Estimates for ideal, clean interfaces

## TiGa$_{3}$(112) [I4/mmm]/SeO$_{2}$(100) [P4$_{2}$/mbc]
ML-r2SCAN+rVV10 results
remark: this method failed a lab check: work of separation
W$_{sep}$: 0.9 J/m2